# A fitted model's guesses for real and hypothetical materials (not first-principles results)

Task: estimate the ML-r²SCAN and r²SCAN+rVV10 result for Al3Si2Ag3GeSe12 (Amm2).
Answer: total (electronic + ionic) dielectric constant 8.6

Task: estimate the ML-HSE06 + SOC result for GaAs0.75P0.25/AlAs on GaAs0.25P0.75(110) (remark: this method failed a lab check).
Answer: barrier height for holes going from GaAs0.75P0.25 to AlAs 0.44 eV

Task: estimate the ML-r²SCAN+rVV10 result for Ta-doped K2O glass (11 cation % Ta) (remark: a learned potential made the glass).
Answer: density ρ 3.69 g/cm³

Task: estimate the ML-r²SCAN with HSE06 band edges result for a ZrAg/β-Ga2O3(010) Schottky contact (remark: this method failed a lab check).
Answer: Ec − EF at the interface 0.11 eV